Machine-learning estimates, not calculations

According to ML-HSE06, the nearest-neighbour configuration of substitutional Sc on the Si site and one Ni atom in place of a host Si atom in 4H-SiC (remark: shallow levels aren't counted) has a ε(0/-1) − E_V of 0.82 eV.